Ba4Hf3O10 [I4/mmm], substitutional C on the O site by ML-r2SCAN with HSE06 band edges (remark: further charges may be stable) => charge-state transition level (0/−) referenced to the VBM 2.9 eV
MoN2 [P6_3/mmc], substitutional C on the N site by ML-r2SCAN with HSE06 band edges (remark: further charges may be stable) => charge-state transition level (0/−) referenced to the VBM 0.0 eV